Machine-learning estimates, not calculations

We ran ML-estimated r2SCAN+rVV10 on Pmmn TaNi3(001) on I-42d MgGeP2(110) (remark: this method failed a lab check: work of separation) and found that its work of separation is 2.91 J/m².
When hexagonal Ti2AlC (0001) on top of orthorhombic K2PtS2 (011) is calculated with ML-estimated r2SCAN+rVV10 (remark: this method failed a lab check: work of separation), the work of separation is 2.05 J/m².
We ran ML-estimated r2SCAN+rVV10 on C2/m Sc2Si2O7(110) on F-43m LiAlSi(110) and found that its work of separation is 0.81 J/m².
When rock-salt NbN (100) on top of tetragonal Na2HgO2 (110) is calculated with ML-estimated r2SCAN+rVV10 (remark: this method failed a lab check: work of separation), the work of separation is 2.04 J/m².